Surrogate-model predictions

{"formula": "CrB-type NiB(010)/bcc Mo(110) interface", "xc": "estimated r2SCAN+rVV10", "work of separation W_sep [J/m^2]": 4.4}
{"formula": "orthorhombic LiC(011)/monoclinic NdS2(100) interface", "xc": "estimated r2SCAN+rVV10", "work of separation W_sep [J/m^2]": 0.6}
{"formula": "ε-GaSe(0001)/trigonal Ge2Sb2Te5(0001) interface", "xc": "estimated r2SCAN+rVV10", "work of separation W_sep [J/m^2]": 0.2}
{"formula": "P42/ncm AuBr(001) on I-42m Cu2CdGeSe4(001)", "xc": "estimated r2SCAN+rVV10", "work of separation W_sep [J/m^2]": 0.3}